Surrogate-model predictions

ML-HSE06 run on tetragonal ZrO2, Bi atom at an interstitial site in the +1 charge state finished: diffusion barrier = 1.28 eV
ML-estimated HSE06 run on monoclinic HfO2, Be at a site normally held by Hf immediately neighbouring substitutional Si on the Hf site (remark: shallow levels aren't counted) finished: +2/+1 charge-state transition energy above the VBM = 0.4 eV